A fitted model's guesses for materials that may not exist (not first-principles results)

Within ML-DFT (r2SCAN), the Hf3Ti/amorphous Al2O3 interface (remark: a learned potential made the glass; this method failed a lab check) is found to have an eWF of 3.67 eV. an Al(100) contact on BaAu2O4(112) was studied in ML-r2SCAN+rVV10 with HSE06 band edges (remark: this method failed a lab check), where its barrier height Φ_Bn equals 1.00 eV. Within ML-HSE06+D3, CrNb3 (P42/mcm) is found to have an estimated VBM–CBM gap of 0.00 eV. Within ML-r2SCAN+rVV10, melt-quenched amorphous Ta18.9Hf7.7Ba5.4O68 (remark: a learned potential made the glass) is found to have a formation energy relative to the pure elements of -3.28 eV/atom. amorphous Li51Ga49 oxide was studied in ML-DFT (r2SCAN) (remark: a learned potential made the glass), where its static relative permittivity equals 9.9. Within ML-DFT (r2SCAN), In4SrY (#216) is found to have a plasma frequency ω_p of 4.33 eV. Hf3InMg2O12V3 (#23) was studied in ML-DFT (r2SCAN), where its rigidity modulus equals 65 GPa. the amorphous B0.8Ti0.2S1.16N0.29/4H-SiC interface was studied in ML-r2SCAN with hybrid band edges (remark: a learned potential made the glass; this method failed a lab check), where its conduction-band offset ΔE_c (B0.8Ti0.2S1.16N0.29 relative to 4H-SiC) equals 1.01 eV. Al3MoNi12 (#123) was studied in ML-DFT (r2SCAN), where its estimated VBM–CBM gap equals 0.00 eV. Within ML-DFT (r2SCAN), Ti2AlN on CdSe(0001) is found to have an interfacial energy per unit area (γ_int) of -1.24 J m-2. Within ML-r2SCAN+rVV10, a CdBr2(0001) [4H polytype]/CoSi2(110) stack, fit 2 (remark: this method failed a lab check) is found to have an ideal work of separation (W_sep) of 0.26 J m-2. the Al3N8TaW3(010) surface (#63) (from the bulk band edges) was studied in ML-DFT (r2SCAN), where its VBM depth below vacuum equals 3.61 eV. Within ML-r2SCAN with hybrid band edges, the amorphous Sr0.8B0.2O0.8N0.2/4H-SiC interface (remark: a learned potential made the glass; this method failed a lab check) is found to have a conduction-band offset ΔE_c (Sr0.8B0.2O0.8N0.2 relative to 4H-SiC) of -0.62 eV. amorphous Fe75W16Ge4Ta5 was studied in ML-DFT (r2SCAN) (remark: a learned potential made the glass), where its density (d) equals 10.71 g/cm³. 1L BiOCl in contact with Ir(110) was studied in ML-r2SCAN+rVV10 with HSE06 band edges (remark: this method failed a lab check), where its barrier height Φ_Bn equals -0.23 eV. Within ML-r2SCAN+rVV10, melt-quenched amorphous Ti19.8Al14.1Bi2.2O64 (remark: a learned potential made the glass) is found to have a formation energy relative to the pure elements of -3.17 eV/atom. double perovskite Ba2LuNbO6 was studied in ML-hybrid DFT (HSE06), where its estimated VBM–CBM gap equals 4.44 eV. Ir7O48Sr24Y (#2) was studied in ML-DFT (r2SCAN), where its estimated VBM–CBM gap equals 0.00 eV. A Br dopant on a S site in zirconium trisulfide (#11) was studied in ML-hybrid DFT (HSE06) (remark: further charges may be stable), where its (0/+) charge transition level above the VBM equals 1.92 eV. Within ML-DFT (r2SCAN), Cr2GeTi9 (#123) is found to have a rigidity modulus of 47.5 GPa. LaMg3Al3As6 (C2/c) (at 300 K) was studied in ML-DFT (r2SCAN), where its isotopically pure κ_ph equals 1.64 W/m·K. Within ML-DFT (r2SCAN), AsTe5Y5 (#185) is found to have a plasma energy ħω_p (r2SCAN) of 2.43 eV. Within ML-r2SCAN+rVV10, Pd3Sc4 (#166) is found to have an estimated VBM–CBM gap of 0.00 eV. The (102) surface of La20Ni6Sn5Au9 (Pmm2) was studied in ML-DFT (r2SCAN), where its specific surface energy equals 0.89 J m-2. Within ML-DFT (r2SCAN), Ge and Si on each other's sites in Mg2GeSiSb4 (I-4) (charge: 0) is found to have a formation energy of a close antisite pair of -0.05 eV. Within ML-DFT (r2SCAN), LaNi6Pt7Si3 (#107) is found to have an electron-phonon resistivity at 300 K of 32.3 uOhm cm. Within ML-hybrid DFT (HSE06), CdTe4Y5 (#87) is found to have an estimated VBM–CBM gap of 0.00 eV. CuSeTe2Y4 (#10) was studied in ML-r2SCAN+rVV10, where its bulk elastic modulus equals 67 GPa. the a-SiO2/a-HfO2 interface with Gd–Mo oxide interlayer (cation ratio 75:25) was studied in ML-DFT (r2SCAN) (remark: a learned potential made the glass; this method failed a lab check; the HfO2 is largely crystalline), where its ΔV_th equals -0.335 V. the Ir3Ca/amorphous SiO2 interface was studied in ML-DFT (r2SCAN) (remark: a learned potential made the glass; this method failed a lab check), where its eWF equals 3.31 eV. SeTeZn2 (#115) was studied in ML-DFT (r2SCAN), where its α_V/3 at room temperature equals 8.3 ppm/K. Ni3B on ZnO(000-1) was studied in ML-r2SCAN with HSE06 band edges (remark: this method failed a lab check), where its barrier height Φ_Bn equals -0.16 eV.